| crystal | symmetry | method | direction-averaged coefficient of linear thermal expansion (CLTE) at room temperature [ppm/K] |
|---|---|---|---|
| CaMn4Bi8 | I4/mmm | ML-r²SCAN | 20.1 |